Machine-learning estimates, not calculations

{"compound": "cubic PdAs₂(100)/cubic ZnTe(100) interface", "method": "estimated r2SCAN+rVV10", "remark": "this method failed a lab check: work of separation", "work of separation [J/m²]": 0.72}
{"compound": "cubic SrZrO₃(110)/rhombohedral CuRhO₂(01-12) interface", "method": "estimated r2SCAN+rVV10", "work of separation [J/m²]": 1.85}
{"compound": "tetragonal NbTe₄(111)/hexagonal NbSe₂(0001) interface", "method": "estimated r2SCAN+rVV10", "work of separation [J/m²]": 0.35}
{"compound": "hexagonal Mg(10-11)/tetragonal Nd₂O₂Te(103) interface", "method": "estimated r2SCAN+rVV10", "remark": "this method failed a lab check: work of separation", "work of separation [J/m²]": 0.82}
{"compound": "orthorhombic Si₂N₂O(110)/tetragonal Ba₂ZrS₄(001) interface", "method": "estimated r2SCAN+rVV10", "work of separation [J/m²]": 2.02}
{"compound": "tetragonal Ba₂CaWO₆(001)/rhombohedral B(10-11) interface", "method": "estimated r2SCAN+rVV10", "work of separation [J/m²]": 2.4}
{"compound": "hexagonal Mg(10-10)/tetragonal Zr₂Ni(211) interface", "method": "estimated r2SCAN+rVV10", "work of separation [J/m²]": 2.22}
{"compound": "hexagonal Sc₅Ge₃(10-10)/cubic RaF₂(111) interface", "method": "estimated r2SCAN+rVV10", "remark": "this method failed a lab check: work of separation", "work of separation [J/m²]": 1.29}
{"compound": "I41/amd WB(001) on Fm-3m NaH(100)", "method": "estimated r2SCAN+rVV10", "remark": "this method failed a lab check: work of separation", "work of separation [J/m²]": 1.22}
{"compound": "trigonal Ta₂C(01-11)/tetragonal MnO₂(110) interface", "method": "estimated r2SCAN+rVV10", "remark": "this method failed a lab check: work of separation", "work of separation [J/m²]": 3.09}
{"compound": "tetragonal In(101)/cubic KI(110) interface", "method": "estimated r2SCAN+rVV10", "remark": "this method failed a lab check: work of separation", "work of separation [J/m²]": 0.29}
{"compound": "orthorhombic V₃B₄(110)/hexagonal Tm(0001) interface", "method": "estimated r2SCAN+rVV10", "work of separation [J/m²]": 3.87}
{"compound": "cubic PdCu₃(100)/rhombohedral MnTiO₃(0001) interface", "method": "estimated r2SCAN+rVV10", "remark": "this method failed a lab check: work of separation", "work of separation [J/m²]": 1.37}
{"compound": "cubic Pd₃Sn(100)/tetragonal HfSiS(001) interface", "method": "estimated r2SCAN+rVV10", "work of separation [J/m²]": 1.72}
{"compound": "hexagonal NbGe₂(10-10)/cubic TbZn(110) interface", "method": "estimated r2SCAN+rVV10", "work of separation [J/m²]": 2.88}
{"compound": "cubic BaMoO₃(110)/tetragonal Sn(100) interface", "method": "estimated r2SCAN+rVV10", "work of separation [J/m²]": 0.84}
{"compound": "Cmc21 K2S3(110) on Cmc21 Rb2S3(110)", "method": "estimated r2SCAN+rVV10", "work of separation [J/m²]": 0.55}
{"compound": "orthorhombic Cu₂GeTe₃(010)/monoclinic NbAs₂(001) interface", "method": "estimated r2SCAN+rVV10", "work of separation [J/m²]": 1.44}
{"compound": "tetragonal V₃S(110)/cubic PtSn₂(110) interface", "method": "estimated r2SCAN+rVV10", "work of separation [J/m²]": 2.09}
{"compound": "hexagonal MoC(10-10)/monoclinic HfO₂(111) interface", "method": "estimated r2SCAN+rVV10", "remark": "this method failed a lab check: work of separation", "work of separation [J/m²]": 1.05}
{"compound": "Pm-3m VIr3(100) on Fm-3m LaMg3(110)", "method": "estimated r2SCAN+rVV10", "work of separation [J/m²]": 3.89}
{"compound": "tetragonal HfSiS(001)/cubic Li₂Se(110) interface", "method": "estimated r2SCAN+rVV10", "remark": "this method failed a lab check: work of separation", "work of separation [J/m²]": 0.29}
{"compound": "cubic CdTe(111)B/cubic InSb(111)A interface", "method": "estimated r2SCAN+rVV10", "work of separation [J/m²]": 1.09}
{"compound": "orthorhombic Cr₃C(011)/TiO₂(112) (I4₁/amd) interface", "method": "estimated r2SCAN+rVV10", "remark": "this method failed a lab check: work of separation", "work of separation [J/m²]": 2.4}
{"compound": "P42/mnm CrO2(110) on Pm-3m CsCl(110)", "method": "estimated r2SCAN+rVV10", "remark": "this method failed a lab check: work of separation", "work of separation [J/m²]": 0.43}
{"compound": "trigonal HfTe₂(0001)/rhombohedral RbDyO₂(10-11) interface", "method": "estimated r2SCAN+rVV10", "remark": "this method failed a lab check: work of separation", "work of separation [J/m²]": 0.32}
{"compound": "Pnma Ni3B(010) on P63/mmc Ti2GaN(0001)", "method": "estimated r2SCAN+rVV10", "work of separation [J/m²]": 5.65}
{"compound": "rhombohedral PdCoO₂(0001)/cubic TiCoSb(100) interface", "method": "estimated r2SCAN+rVV10", "remark": "this method failed a lab check: work of separation", "work of separation [J/m²]": 3.76}
{"compound": "orthorhombic Cu₃Ge(001)/cubic Li₂S(111) interface", "method": "estimated r2SCAN+rVV10", "remark": "this method failed a lab check: work of separation", "work of separation [J/m²]": 0.63}
{"compound": "orthorhombic NdBO₃(100)/trigonal AlPO₄(0001) interface", "method": "estimated r2SCAN+rVV10", "work of separation [J/m²]": 2.15}
{"compound": "rhombohedral LaCuO₃(01-12)/tetragonal Cs₂HgO₂(110) interface", "method": "estimated r2SCAN+rVV10", "remark": "this method failed a lab check: work of separation", "work of separation [J/m²]": 0.81}
{"compound": "cubic LuS(100)/hexagonal Hf₅Ge₃(10-10) interface", "method": "estimated r2SCAN+rVV10", "work of separation [J/m²]": 2.36}